Machine-learning estimates, not calculations

* P63/mmc Be (0001)/I4/mmm Pr2O2Te (101) stack: ML-r2SCAN+rVV10 (remark: this method failed a lab check: work of separation) work per unit area to separate the interface into two free surfaces 0.85 J m-2
* Fm-3m Au (110)/Pm-3m HoTl (100) stack: ML-r2SCAN+rVV10 work per unit area to separate the interface into two free surfaces 3.52 J m-2
* I41/amd MoB (001)/P4/nmm AcOBr (001) stack: ML-r2SCAN+rVV10 (remark: this method failed a lab check: work of separation) work per unit area to separate the interface into two free surfaces 0.56 J m-2
* I4/mcm CuAl2 (110)/Fm-3m Pb (100) stack: ML-r2SCAN+rVV10 work per unit area to separate the interface into two free surfaces 1.29 J m-2
* Fm-3m Ir (111)/P-31c Ti6O (10-10) stack: ML-r2SCAN+rVV10 work per unit area to separate the interface into two free surfaces 5.71 J m-2
* R3m Ga3PO7 (11-20)/F-43m CdTe (110) stack: ML-r2SCAN+rVV10 work per unit area to separate the interface into two free surfaces 1.22 J m-2
* Im-3m Na (110)/Cmcm BaPd (010) stack: ML-r2SCAN+rVV10 work per unit area to separate the interface into two free surfaces 0.46 J m-2
* P21/m Ir4Si5 (10-1)/P63/mmc AuSn (10-11) stack: ML-r2SCAN+rVV10 work per unit area to separate the interface into two free surfaces 2.03 J m-2
* Sc (0001) in contact with Ta-ended TaB2 (0001): ML-r2SCAN+rVV10 (remark: this method has passed no lab check, and failed one on pairs that react) reversible work per unit area to separate the interface into two free surfaces 3.7 J m-2
* P4/nmm ThOTe (001)/I-4 ZnIn2Se4 (100) stack: ML-r2SCAN+rVV10 work per unit area to separate the interface into two free surfaces 0.23 J m-2
* P63/mmc V2AlC(10-10) on P-3m1 SrMg2As2(10-11): ML-r2SCAN+rVV10 (remark: this method failed a lab check: work of separation) work per unit area to separate the interface into two free surfaces 1.04 J m-2
* P4/mbm Mo3B2 (100)/P213 RhSi (110) stack: ML-r2SCAN+rVV10 work per unit area to separate the interface into two free surfaces 4.32 J m-2